Machine-learning estimates, not calculations

NiAl(110) on Zr-terminated ZrB2(0001) (aluminium diboride structure) by ML-estimated r²SCAN+rVV10 (remark: this method has passed no lab check, and failed one on pairs that react) → ideal work of separation 4.08 J m-2